{"formula": "crystalline Zr3TaN4 in contact with a-HfO2, interfacial oxygen 2 nm⁻²", "xc": "ML-r²SCAN", "remark": "a learned potential made the glass; this method failed a lab check", "effective workfunction Φ_eff [eV]": 3.91}
{"formula": "Zn5TeO4", "sg": "I-4, tetragonal", "case": "(120) surface plane", "xc": "ML-r²SCAN", "E_vac − E_VBM [eV]": 5.70}
{"formula": "RuAu2Te3", "sg": "Pca2_1, orthorhombic", "xc": "ML-r²SCAN", "remark": "without LO-TO splitting", "highest-frequency Γ mode without LO–TO splitting [cm^-1]": 222}
{"formula": "bilayer of RuOI2", "xc": "ML-r2SCAN+rVV10", "remark": "this method failed a lab check", "ideal work of separation [J/m^2]": 0.290}
{"formula": "SmNdTe3", "sg": "P2_1/c, monoclinic", "xc": "ML-r2SCANh", "optical dielectric constant": 9.5}
{"formula": "PaAs(100) (Fm-3m)/Li2O(111) (Fm-3m) interface", "xc": "ML-r2SCAN+rVV10 with HSE06 band edges", "remark": "this method failed a lab check", "Schottky barrier to the conduction band [eV]": 3.22}
{"formula": "amorphous Mo oxide", "xc": "ML-r²SCAN", "remark": "a learned potential made the glass", "zero-frequency dielectric constant": 13.8}
{"formula": "Ga2Y3Gd3O12", "sg": "P-1, triclinic", "case": "Ga_Gd + Gd_Ga antisite pair, charge: 0", "xc": "ML-r²SCAN", "close anti-site pair energy [eV]": 2.28}